Zr3MgC(110) surface (space group Pm-3m) / ML-r2SCAN / E_vac − E_F: 3.23 eV
tin (space group I41/amd), single zinc impurity atom / ML-r2SCAN / ΔH_sol (elemental solute reference): 0.35 eV
In2ZnV2O9 (space group C2/m) / ML-r2SCAN / static k value: 11.9
CdMgBaN2 (space group R-3m), at a temperature of 300 K / ML-r2SCAN / lattice thermal conductivity κ_pure of isotopically pure material: 4.5 W/m·K
NbSi3/amorphous Al2O3, with 2 interfacial O atoms per nm² / ML-r2SCAN (remark: a learned potential made the glass) / work of separation W_sep without relaxation: 1.91 J m-2
H3Zn2SbO6 (space group C2/m), Ni atom occupying a Sb lattice site (NiSb) / ML-HSE06 (remark: further charges may be stable) / acceptor ionization energy (0/−1): 1.01 eV
Zn9SiSn2Hg3Se18(210) surface (space group Pmn21) / ML-r²SCAN+rVV10 / ionization potential: 5.84 eV
In2MoV5(211) surface (space group I4/mcm) / ML-r2SCAN / surface energy σ: 1.97 J m-2
Mg2Te9Zn (space group P4/mmm) / ML-r2SCAN / E_form: -0.27 eV per atom
Mg2GeO4 (space group Pnma), (100) surface, from the bulk band edges / ML-HSE06 / ionization potential: 6.81 eV
BeAg2SiS4 (space group Pc) / ML-r2SCAN / lattice contribution to the thermal conductivity at 300 K (directional average, single isotope per element, r2SCAN + BTE): 0.98 W/m·K
monolayer BiOBr/PtTe2 / ML-r²SCAN+rVV10 with HSE06 band edges (remark: this method failed a lab check) / n-type Schottky barrier: -0.28 eV
Ga3Y (space group R-3m) / ML-r2SCAN / bulk modulus B_0: 75 GPa
monolayer WSi2N4/W(111) / ML-r²SCAN+rVV10 with HSE06 band edges (remark: this method failed a lab check) / n-type Schottky barrier: 0.41 eV
a-S0.56As0.44 / an ML model of a learned potential / density (d): 3.06 g/cm³
GaGd3S6 (space group P1) / ML-r2SCAN / E_form: -1.97 eV per atom
amorphous Sb57Y32Ta11 oxide / an ML model of a learned potential / density (d): 5.07 g/cm³
Gd2OSe2 (space group P21/c), Gd interstitial (Gd_i) / ML-HSE06 (remark: further charges may be stable) / (+1/0) level relative to the valence band maximum: 2.46 eV
calcium peroxide (space group C2/c), Cl atom occupying an O lattice site (ClO) / ML-HSE06 (remark: further charges may be stable) / acceptor ionization energy (0/−1): 2.16 eV
β-(Al0.625Ga0.375)2O3/β-(Al0.75In0.25)2O3 heterostructure on a (001) β-Ga2O3 substrate / an ML model of a dielectric-dependent hybrid + SOC (remark: this method failed a lab check) / conduction band step from β-Al1.25Ga0.75O3 to β-Al1.5In0.5O3: -0.28 eV
TaLiSO6 (space group R3) / ML-r2SCAN / optical dielectric constant: 3.90
stack with a mixed oxide of lanthanum (50%) and ytterbium (50%) between amorphous SiO2 and amorphous HfO2 / ML-r2SCAN (remark: a learned potential made the glass; this method failed a lab check; the HfO2 is largely crystalline) / threshold voltage shift: -0.468 V
neodymium monosulfide (space group Fm-3m) / ML-r²SCAN+rVV10 / shear modulus G: 45.7 GPa
TiPd5C6(10-1) surface (space group C2/m) / ML-r2SCAN / surface energy σ: 0.89 J m-2
In0.4375Ga0.5625As0.4375Sb0.5625/AlAsSb (81.25% Sb) heterostructure on a (110) InP substrate / ML-HSE06 + SOC (remark: this method failed a lab check) / valence band step from AlAs0.1875Sb0.8125 to In0.4375Ga0.5625As0.4375Sb0.5625: 0.34 eV
ZrGe2(010) on AlGaAs2(100) [zincblende (110)] / ML-r²SCAN+rVV10 with HSE06 band edges (remark: this method failed a lab check) / n-type Schottky barrier: 1.02 eV
IrNiSc2 (space group Fm-3m) / ML-r2SCAN / estimated energy gap: 0.00 eV
In3AuO6 (space group C2/m) / ML-r²SCAN, quasi-harmonic to first order / r2SCAN-calculated average linear thermal expansivity at T = 300 K: 6.4 ppm/°C
Rh2AsO6 (space group P42/mnm), (100) surface / ML-r2SCAN / E_vac − E_F: 6.76 eV
AlFe2Si (space group P4/mmm), neutral Fe vacancy (VFe), iron-rich environment / ML-r2SCAN / formation enthalpy: 0.76 eV
Zn2ScGd2CsS7 (space group Fd-3m) / ML-r²SCAN+rVV10 / estimated energy gap: 1.60 eV
tin monosulfide (space group Cmcm), interchange of one Sn atom and one S atom, charge: 0 / ML-r²SCAN+rVV10 / energy cost of swapping two nearby atoms: 2.63 eV